These calculated values have been blurred a little, so none is exact

| Compound | Space group | System | Functional | E<sub>bind</sub> for E<sub>F</sub> at the CBM (isolated defects minus complex) [eV] |
|---|---|---|---|---|
| 3C-SiC | No. 216 | pair made of substitutional P on the Si site and a C vacancy defect | approximate HSE06 | 1.37 |